These calculated values have been blurred a little, so none is exact.

Question: For a La$_\text{Zr}$-Al$_\text{Zr}$ pair in HZO (Pc, No. 7, an ordered alloy) (remark: the host may rearrange around Al_Zr–La_Zr(0)), what is the metastable acceptor level (0/−1) above E$_v$ in approximate r2SCAN? Answer: about 0.89 eV.
Note that the approximate HSE06 metastable double acceptor level (−1/−2) below E$_c$ for a F$_\text{i}$-Ga$_\text{Si}$ pair in zincblende SiGe (an ordered alloy) (remark: Ga_Si–F_i can rearrange into a lower defect) is about 0.7 eV.
For C on As's site next to S on As's site in zinc-blende GaAs (F-43m), the E$_{bind}$ (> 0 is attractive) for neutral defects expected from approximate HSE06 is about 1.1 eV.
Result for GaAsSb (81.25% Sb)/Al$_{0.0625}$Ga$_{0.9375}$As$_{0.5}$Sb$_{0.5}$, (001) orientation, at the in-plane lattice constant of InP, approximate HSE06+SOC level, CBM of Al$_{0.0625}$Ga$_{0.9375}$As$_{0.5}$Sb$_{0.5}$ relative to GaAs$_{0.1875}$Sb$_{0.8125}$: -0.22 eV.
The value we adopt for the approximate HSE06 E$_{bind}$ (> 0 is attractive) for neutral defects of a Si$_\text{Ga}$-N$_\text{P}$ pair in 3C-gallium phosphide is -0.31 eV.
The energy of the highest-lying transition state in which the impurity atom moves for vacancy-mediated Zn diffusion on the In sublattice in bixbyite indium oxide (-4 charge state) (remark: The guest and the vacancy have formal charges of one sign, so they may repel, and be kept together only by the definition), according to approximate HSE06, is 1.73 eV.
Entry for orthorhombic Pd$_7$Se$_4$ (100) on a rhombohedral GeSb$_2$Te$_4$ (0001) substrate (remark: this method failed a lab check: a barrier's change between two metals on one substrate): approximate r2SCAN+rVV10 with HSE06 band edges Schottky barrier to the valence band = 0.7 eV.
For the VBM of BiTeI relative to MoTe$_2$ of monolayer MoTe$_2$ stacked on monolayer BiTeI (remark: unreliable, as it has next to no gap; this method failed a lab check: barrier for holes), approximate r2SCAN+rVV10 with HSE06 band edges yields -1.60 eV.
Within the approximate HSE06 approximation, the impurity segregation energy (interface minus bulk GaAs) for Bi in place of As at the interface of AlAs on GaAs(001) (1.56×10¹⁴ per cm²) takes the value 0.0 eV.
Within the approximate r2SCAN+rVV10 approximation, the W$_{ad}$ (unrelaxed) for PdS$_2$ monolayer in contact with Ag (111) takes the value about 0.9 J/m².
The VBM of AlSb relative to ScAuSn for cubic AlSb (110) on cubic ScAuSn (110), according to approximate r2SCAN+rVV10 with HSE06 band edges, is about -1.0 eV.
The approximate r2SCAN prediction for the energy of the highest-lying transition state in which the impurity atom moves of As migration by the vacancy mechanism in SiC (F-43m, 3C, on Si's site, paired with a vacancy of Si, charge 0, unpaired electrons: 1) is about 4.02 eV.
For monolayer SnSe on Sb(01-12), the W$_{ad}$ (unrelaxed) expected from approximate r2SCAN+rVV10 is about 0.73 J/m².
